Neural-network predictions for real and hypothetical materials

| Crystal | Method | Remark | Static dielectric constant |
|---|---|---|---|
| glassy (Al2O3)0.307(HfO2)0.353(SiO2)0.34 | ML-r2SCAN | a learned potential made the glass | 9 |
| glassy (SiO2)0.925(La2O3)0.075 | ML-r2SCAN | a learned potential made the glass | 5.9 |
| amorphous Nb63Ge27Ti10 oxide | ML-r2SCAN | a learned potential made the glass | 17 |
| amorphous Mo61La22P17 oxide | ML-r2SCAN | a learned potential made the glass | 12 |
| glassy V18Ge9Te69S4 | ML-r2SCAN | a learned potential made the glass | 26 |
| a-AlHfTiNbOx (Al:Hf:Ti:Nb = 44:27:16:13) | ML-r2SCAN | a learned potential made the glass | 16 |
| glassy Ge4Se20S76 | ML-r2SCAN | a learned potential made the glass | 5.2 |
| amorphous Ir40Si37Ta23 oxynitride with 32% N | ML-r2SCAN | a learned potential made the glass | 13 |
| amorphous Si68B26Y6 oxynitride with 64% N | ML-r2SCAN | a learned potential made the glass | 7.2 |
| amorphous Zr oxynitride with 54% N | ML-r2SCAN | a learned potential made the glass | 30 |
| glassy (SiO2)0.52(TiO2)0.31(ZrO2)0.17 | ML-r2SCAN | a learned potential made the glass | 9 |
| amorphous Hf58Ti22Sc20 oxide | ML-r2SCAN | a learned potential made the glass | 21 |